Approximate values: calculated results with some random noise added.

For the trap level E_t − E_v (0/-) for a nearest-neighbor C_Si–Vac_O pair in low quartz (silicon(IV) oxide) (remark: C_Si–v_O(0) may not be converged; C_Si–v_O(0) has rearranged away from the named sites), the approximate PBE0 value is 7.53 eV.
The approximate r2SCAN+rVV10 with HSE06 band edges conduction-band offset (HgCdO2 minus Y2SiO5) for the HgCdO2 (100)/Y2SiO5 (10-1) interface is -4.3 eV.
Applied to diffusion of Ni-site Mn via Ni vacancies in fcc nickel, approximate r²SCAN gives the E_f^vac as 1.56 eV.
With approximate r²SCAN, the relative energy (Si site in bulk-like Si0.25Ge0.75 vs. main interface site) for substitutional Ga on Ge or Si sites at the Ge/Si0.25Ge0.75(001) interface (1.59×10¹⁴ cm⁻²) (remark: the alloy is an ordered stand-in) is 0.05 eV.
At the approximate r²SCAN level, the minimum segregation energy for Ta in Al at 650 K is -0.58 eV.
Approximate HSE | a nearest-neighbor Fe_Ti–Vac_O pair in antiferrodistortive strontium titanium trioxide (remark: sensitive to the host's soft mode; the perfect host can distort, which the reference lacks) | trap level E_t − E_v (+/0) | about 2.9 eV
